# Surrogate-model predictions for known or invented materials

Q: What does ML-r2SCAN give for Cs2TcF6 in P-3m1?
A: The in-plane (ab) hole effective mass is 36 m_0.

Task: estimate the ML-r²SCAN+rVV10 result for Ca8Sb5Cl in I-4.
Answer: in-plane (ab) hole effective mass 0.45 m_0

Task: estimate the ML-r²SCAN+rVV10 result for AlRb4SbCl12 in P4/mmm.
Answer: in-plane (ab) hole effective mass 1.98 m_0

Q: What does ML-r2SCAN give for sodium scandium sulfide (NaScS2) in R-3m?
A: The in-plane (ab) hole effective mass is 0.52 m_0.

Task: estimate the ML-r2SCAN result for ScYO2S in P4mm.
Answer: in-plane (ab) hole effective mass 0.79 m_0

Task: estimate the ML-r2SCAN result for NdPO4 in I41/amd.
Answer: in-plane (ab) hole effective mass 2.30 m_0

Task: estimate the ML-r²SCAN+rVV10 result for BaMg5Bi4 intermetallic in P-3m1.
Answer: in-plane (ab) hole effective mass 0.67 m_0

Task: estimate the ML-r²SCAN+rVV10 result for cesium calcium bismuth antimonide (Cs2Ca2BiSb) in P4mm.
Answer: in-plane (ab) hole effective mass 2.61 m_0

Q: What does ML-r2SCAN give for ScZnHgCuTe4 in I-4?
A: The in-plane (ab) hole effective mass is 0.94 m_0.

Q: What does ML-r2SCAN give for Cd3NaSbO6 in R-3c?
A: The in-plane (ab) hole effective mass is 3.3 m_0.

Q: What does ML-r²SCAN+U+rVV10 give for calcium manganese bromide (CaMnBr6) in P-31m?
A: The in-plane (ab) hole effective mass is 2.22 m_0.

Task: estimate the ML-r2SCAN result for actinium vanadium oxide (AcVO4) in I41/amd.
Answer: in-plane (ab) hole effective mass 3.05 m_0

Task: estimate the ML-r²SCAN+U result for Cr2S3O12 in R-3.
Answer: in-plane (ab) hole effective mass 19.3 m_0

Q: What does ML-r2SCAN give for potassium copper chromium sulfide (K2Cu2CrS4) in P42/mcm?
A: The in-plane (ab) hole effective mass is 1.23 m_0.

Q: What does ML-r2SCAN give for cesium silver tin fluoride (CsAgSnF6) in P312?
A: The in-plane (ab) hole effective mass is 36 m_0.

Q: What does ML-r²SCAN+rVV10 give for SnTl2LaK5Br12 in P-31c?
A: The in-plane (ab) hole effective mass is 3.6 m_0.

Task: estimate the ML-r²SCAN+rVV10 result for Fr6CsNa3Hf2Rh3Br27 in P-3m1.
Answer: in-plane (ab) hole effective mass 6.8 m_0

Task: estimate the ML-r²SCAN+rVV10 result for K2TeBr6 in P4/mnc.
Answer: in-plane (ab) hole effective mass 2.47 m_0

Task: estimate the ML-r2SCAN result for rubidium palladium fluoride (Rb2PdF6) in P-3m1.
Answer: in-plane (ab) hole effective mass 11.7 m_0

Task: estimate the ML-r2SCAN result for LuInB2O6 in R-3.
Answer: in-plane (ab) hole effective mass 1.63 m_0

Q: What does ML-r2SCAN give for copper gold titanium oxide (CuAuTi2O4) in P-6m2?
A: The in-plane (ab) hole effective mass is 0.93 m_0.

Task: estimate the ML-r2SCAN result for sodium protactinium nitride (NaPaN2) in I41/amd.
Answer: in-plane (ab) hole effective mass 0.82 m_0

Q: What does ML-r2SCAN give for RbAlC2O6 in R-3?
A: The in-plane (ab) hole effective mass is 5.1 m_0.

Task: estimate the ML-r2SCAN result for Tl4SrNa4Ba3F24 in P-31c.
Answer: in-plane (ab) hole effective mass 15.3 m_0

Task: estimate the ML-r2SCAN result for ZnP2 in I4122.
Answer: in-plane (ab) hole effective mass 0.62 m_0

Task: estimate the ML-r²SCAN+rVV10 result for Ca2TeS in P4/mmm.
Answer: in-plane (ab) hole effective mass 0.45 m_0

Q: What does ML-r²SCAN+U+rVV10 give for rubidium indium vanadium chloride (RbInVCl6) in P312?
A: The in-plane (ab) hole effective mass is 25.5 m_0.

Task: estimate the ML-r2SCAN result for AlZnBO4 in I-4.
Answer: in-plane (ab) hole effective mass 3.7 m_0

Task: estimate the ML-r²SCAN+U result for CrTiTaO6 in P31.
Answer: in-plane (ab) hole effective mass 9.7 m_0

Q: What does ML-r²SCAN+rVV10 give for Sr2TeS in R-3m?
A: The in-plane (ab) hole effective mass is 0.56 m_0.

Q: What does ML-r2SCAN give for MgTiAs2O8 in P-3?
A: The in-plane (ab) hole effective mass is 3.8 m_0.

Task: estimate the ML-r²SCAN+rVV10 result for potassium yttrium plutonium sulfide (K3Y3PuS8) in R-3m.
Answer: in-plane (ab) hole effective mass 1.29 m_0